{"formula": "largely disordered NiTi on amorphous ZrO2", "xc": "ML-r²SCAN", "remark": "a learned potential made the glass; this method failed a lab check", "effective work function [eV]": 3.72}
{"formula": "technetium dinitride", "sg": "P2₁/c, monoclinic", "xc": "ML-r2SCAN, quasi-harmonic to first order", "mean linear thermal expansion at 300 K by r2SCAN [10⁻⁶/K]": 4.1}
{"formula": "cesium neptunium fluoride (CsNpF₆)", "sg": "R3̄m, rhombohedral", "xc": "ML-r2SCAN+rVV10", "mean electron mass [electron masses]": 26.7}
{"formula": "Sc5ZrZn6", "sg": "Cmmm", "xc": "ML-r²SCAN", "shear modulus [GPa]": 47.9}
{"formula": "amorphous Al–Si–O–N (22.7 at.% Al, 19.3 at.% Si, 29 at.% O and 29 at.% N)", "xc": "ML-r2SCAN with HSE06's shift", "remark": "a learned potential made the glass; this method failed a lab check", "predicted Tauc gap [eV]": 4.92}
{"formula": "Ti9NiAu2C12", "sg": "P212121", "case": "Ni and Ti on each other's sites, charge: 0", "xc": "ML-r²SCAN", "energy to exchange two nearby atoms [eV]": 1.75}
{"formula": "ML h-BN in contact with CoSi₂(111)", "xc": "ML-r2SCAN+rVV10 with HSE06 band edges", "remark": "this method failed a lab check", "electron barrier [eV]": 3.82}
{"formula": "BaBiO(AsO₄)", "sg": "P1̄, triclinic", "xc": "ML-r²SCAN", "static permittivity": 12.1}
{"formula": "MgS", "sg": "F-43m", "case": "Cl on S's site", "xc": "ML-DD-RSH-CAM", "remark": "further charges may be stable", "transition level above valence band (+1/0) [eV]": 5.13}
{"formula": "AuW2", "sg": "Fd-3m", "xc": "ML-GGA-PBEsol", "bulk modulus [GPa]": 269}
{"formula": "amorphous CoGaNbW (atomic ratio Co:Ga:Nb:W = 71:15:9:5)", "xc": "ML-r²SCAN", "remark": "a learned potential made the glass; the modulus is about 15% above a fully relaxed glass's", "Young's modulus [GPa]": 151}
{"formula": "FrLa2USbO9", "sg": "R3", "case": "at 300 K", "xc": "ML-r2SCAN+U", "isotopically pure lattice thermal conductivity [W/(m K)]": 2.30}